Estimated by a model fitted to DFT

zinc-blende SiGe (F-43m), Bi on Ge's site next to Sc on Si's site, an ordered alloy; ML-estimated HSE; association energy (Fermi energy at the valence band edge, positive = bound) 0.52 eV
alpha-quartz SiO2 (P3221), Re on Si's site next to a vacancy of Si; ML-estimated HSE (remark: shallow levels aren't counted); (3+/2+) CTL below the CBM 7.58 eV
bixbyite scandium sesquioxide, H interstitial complexed with a C interstitial; estimated HSE; association energy (neutral defects, positive = bound) 2.89 eV
c-elemental silicon, P on a lattice site complexed with Mg on a lattice site; ML-predicted HSE; association energy ((Mg_Si-P_Si) (q = -1) formed from Mg_Si (q = -2) + P_Si (q = +1), positive = bound) 1.49 eV
alpha-Al2O3 (R-3c), C on Al's site next to Fe on Al's site; ML-predicted HSE (remark: shallow levels aren't counted); (2-/4-) CTL above the VBM 6.31 eV
bulk 2H-tungsten(IV) selenide, interstitial Zr diffusion, 2+ charge state; ML-predicted r²SCAN; migration barrier 1.74 eV
zinc-blende gallium monoarsenide (F4̄3m), substitutional Ta impurity at the Ga site complexed with a substitutional Sn impurity at the Ga site; ML-predicted HSE (remark: shallow levels aren't counted); (2+/+) CTL above the VBM 0.63 eV
indium gallium zinc oxide (P2/m), Li interstitial complexed with a substitutional Sb impurity at the In site, an ordered alloy; ML-predicted HSE (remark: shallow levels aren't counted); (3+/+) CTL above the VBM 2.97 eV